Surrogate-model predictions

| compound | functional | remark | interface separation energy [J/m^2] |
|---|---|---|---|
| Li(110) on TiC(110) (rock salt structure) | ML-estimated r2SCAN+rVV10 | this method has passed no lab check, and failed one on pairs that react | 2.57 |